Machine-learned estimates follow: all values approximate what the named method would give, and none is a calculation or measurement. Some random noise has been added.

In the ML-predicted HSE06 description of diamond-cubic germanium (Fd3̄m) containing a single Mo interstitial attached to a monovacancy with one Se substituted in its first shell, the trap binding energy (last interstitial only, all species neutral, positive if trapped) is 2.4 eV.
If you need the binding energy (positive if they attract) (between neutral defects) for Cu on Si's site next to interstitial Ti in diamond cubic Si (Fd-3m), ML-predicted HSE06 gives 2.7 eV.
In this work, the binding energy (positive if they attract) (between neutral defects) for a substitutional Ti dopant complexed with vanadium at an interstitial site in elemental silicon at the ML-predicted HSE06 level is about 1.8 eV.
Applied to diamond-cubic Ge (Fd-3m) containing one Co atom in an interstitial position attached to a vacancy decorated with three Zn on adjacent substitutional sites (remark: all defects neutral), ML-predicted HSE06 gives the stepwise interstitial binding energy as about 1.6 eV.
What does ML-predicted HSE06 give for the complex binding energy (> 0 is attractive) for neutral defects of an interstitial Au atom neighboring an interstitial Li atom in diamond cubic Si (Fd-3m, cubic)? 0.9 eV.
For a vacancy decorated with one Bi and one Be on adjacent substitutional sites in silicon-I, the full dissociation energy (cost of separating the cluster into a vacancy and individual dopants, all neutral) expected from ML-predicted HSE06 is about 3.7 eV.
The ML-predicted HSE06 result for the binding energy (positive if they attract) (between neutral defects) of Mn incorporated on the Si sublattice paired with the Na interstitial (Mn(Si)–Naᵢ) in zinc-blende SiGe (F4̄3m, no. 216, ordered alloy phase) is 1.5 eV.
With ML-predicted HSE06, the binding energy of the complex for neutral defects (isolated defects minus complex) for the complex formed by zinc at the silicon position and antimony at the silicon position (ZnSi–SbSi) in zinc-blende Si<sub>0.5</sub>Ge<sub>0.5</sub> (F-43m, alloy with ordered site occupancy) is about 1.9 eV.
For a nearest-neighbor Pd_i–Pd_Si pair in zinc-blende SiGe (alloy in an ordered configuration), the ML-predicted HSE06 association energy (isolated defects minus complex) for neutral defects is about 1.9 eV.
